Estimated by a model fitted to DFT

## Ti(0001) on Li3PO4(110) (lithiophosphate structure)
estimated r2SCAN+rVV10 results
remark: this method failed a lab check: a work of adhesion's change between two substrates
work of separation: 0.98 J/m²